{"compound": "junction between In₀.₃₇₅Al₀.₁₈₇₅Ga₀.₄₃₇₅Sb and InAlAs (43.75% In), pseudomorphic on GaSb(001)", "method": "ML-HSE06+SOC", "remark": "this method failed a lab check", "hole barrier from the first layer into the second [eV]": 0.8}
{"compound": "Zn0.875Mg0.125Se/AlP0.75Sb0.25 on GaAs0.5625P0.4375(001)", "method": "ML-HSE06+SOC", "remark": "this method failed a lab check", "hole barrier from the first layer into the second [eV]": -0.8}
{"compound": "junction between InGaAs (87.5% In) and InAsP (75% P), pseudomorphic on Zn₀.₃₇₅Cd₀.₆₂₅Se(001)", "method": "ML-HSE06+SOC", "remark": "this method failed a lab check", "hole barrier from the first layer into the second [eV]": 0.4}
{"compound": "junction between HgO and GaN, pseudomorphic on ZnO(0001)", "method": "ML-HSE06+SOC", "remark": "this method failed a lab check", "hole barrier from the first layer into the second [eV]": 0.4}